Task: estimate the ML-PBEsol result for Ti6In2H in Fm-3m.
Answer: formation energy -0.24 eV per atom

Q: What does ML-PBEsol give for V2BC in Cmcm?
A: The formation energy is -0.71 eV per atom.